Machine-learning estimates for materials that may not exist

## La5Pd in Cmmm
ML-DFT (r2SCAN) results
interconnect figure of merit ρλ: 17.8 ×10⁻¹⁶ Ω m²

## Hf2In3Ga2NiIr in Pmmn
ML-DFT (r2SCAN) results
interconnect figure of merit ρλ: 22.8 ×10⁻¹⁶ Ω m²